ML-r2SCAN meta-GGA gives Ag$_{8}$Sr$_{3}$ [C2/m, monoclinic] a ρ × λ (worst axis) of 27 ×10⁻¹⁶ Ω m². ML-r2SCAN meta-GGA gives Sm$_{2}$O$_{2}$Te [I2$_{1}$2$_{1}$2$_{1}$, orthorhombic] a reflectivity below the band gap of 0.18. ML-r2SCAN+rVV10 predicts that Y8GaBi3Te4 [R-3m] has an imaginary part of the dielectric constant due to interband transitions at 1.25 eV of 8. ML-r2SCAN+U shifted to the HSE06 gap predicts that W$_{2}$MgLi$_{2}$O$_{8}$ [P4/mbm, tetragonal] has a theoretical maximum power conversion efficiency of a 0.5 μm thick solar cell from direct absorption of 0 %. ML-r2SCAN shifted to the HSE06 gap predicts that Zn3PN [Pnma] has a photon energy at which the direct absorption coefficient reaches 1 μm⁻¹ of 1.4 eV. ML-r2SCAN+rVV10 predicts that molybdenum disilicide-type WSi$_{2}$(110) with a Cu$_{3}$Au(111) overlayer (remark: this method failed a lab check) has a θ$_{c}$ of 30 degrees. ML-r2SCAN meta-GGA gives ZrNaSe$_{2}$ [I4$_{1}$/amd, tetragonal] an E$_{coh}$ of 4.4 eV/atom. ML-r2SCAN+U shifted to the HSE06 gap predicts that TlCoB4O6F3 [P21/c] has a photon energy at which the direct absorption coefficient reaches 1 μm⁻¹ of 5.5 eV.